Machine-learning estimates.

ML-r2SCAN+U run on Sn2(OH)3Br in C2/m, No. 12 (remark: without LO-TO splitting) finished: highest optical phonon frequency at Γ = 3775 cm⁻¹
ML-r2SCANh run on Na2SnSe3 in Cc, No. 9 finished: ε(0) = 8.0
ML-DFT-r2SCAN run on amorphous Ta54Ti24S22 oxide (remark: a learned potential made the glass) finished: estimated electronic gap counting tail states = 3.13 eV
ML-DFT-r2SCAN run on Li4PbZrO6 in C2, No. 5 finished: electron effective mass = 0.71 m0
ML-DFT-r2SCAN run on Sr2CdP2 in Cmc2_1, No. 36, (010) surface finished: VBM depth below vacuum = 3.15 eV
ML-r2SCAN+rVV10 run on CeO2(111) [Fm-3m] on top of Ta(110) [Im-3m] (remark: this method failed a lab check) finished: interfacial work of separation = 3.24 J/m²
ML-r2SCAN+U run on Ca2InMoO6 in P1 finished: electron effective mass = 3.8 m0
ML-r2SCAN+rVV10 run on Tl2Ni3S4 in Fmmm, No. 69, (010) surface, from the bulk band edges finished: VBM depth below vacuum = 4.48 eV
ML-DFT-r2SCAN run on Ca3Al7GaRh4Au8 in C2/m, No. 12, (11-1) surface finished: work function = 4.01 eV
ML-r2SCAN+rVV10 run on Cu2CdSiSe4 in I-42m, No. 121, single Cd ↔ Cu site swap, charge: 0 finished: energy cost of swapping two nearby atoms = 0.37 eV
ML-r2SCAN+rVV10 with HSE06 band edges run on ZnCl2(010) [Pna2_1] on Sb2Se3(101) [Pnma] finished: VBO (ZnCl2 − Sb2Se3) = -2.17 eV
ML-DFT-r2SCAN run on Ca2LaInAu14 in Cm, No. 8 finished: shear modulus = 20.2 GPa
ML-DFT-r2SCAN run on Cs5Li5Cu10Te8S12 in P-1 (remark: without LO-TO splitting) finished: highest optical phonon frequency at Γ = 438 cm⁻¹
ML-r2SCAN+rVV10 run on Sc2Pt2SnSe in P-4m2, No. 115 finished: shear modulus = 50 GPa
ML-DFT-r2SCAN run on Zn4Mn2O7 in P2_1/c, No. 14, neutral oxygen vacancy (VO), O-rich limit finished: defect formation energy = 3.55 eV
ML-DFT-r2SCAN run on Ba4Ni3Si20 in R3c, No. 161, (13-41) surface finished: surface energy σ = 0.89 J/m²
ML-DFT-r2SCAN run on La2Mg3Pd2 in C2/m, No. 12 finished: estimated E_g = 0.00 eV
ML-DFT-r2SCAN run on Co2RuIr2 in P-3m1 finished: E_form = 0.07 eV per atom
ML-DFT-r2SCAN run on Zr2Pd5Ge3 in Cmc2_1, No. 36, (010) surface finished: CH3 adsorption energy using the regularized-restored SCAN (r²SCAN) functional = 0.38 eV
ML-DFT-r2SCAN run on PtSn3S8 in P-3m1, No. 164, single S ↔ Pt site swap, charge: 0 finished: energy cost of swapping two nearby atoms = 4.08 eV
ML-DFT-r2SCAN run on AgAlS2 in I-42d, No. 122 finished: κ_L (avg., isotopically pure, 300 K, r2SCAN-BTE) = 1.11 W/(m·K)
ML-DFT-r2SCAN run on TiV6Mo5 in Cmmm, (111) surface finished: surface energy σ = 2.90 J/m²
ML-HSE06, on the structure from r2SCAN+U run on CsTc7NiP7O37 in P-1, No. 2 finished: high-frequency dielectric constant = 4.29
ML-DFT-r2SCAN run on a-Si0.39Sc0.38La0.23O0.919N0.517 (remark: a learned potential made the glass) finished: form. energy = -2.68 eV per atom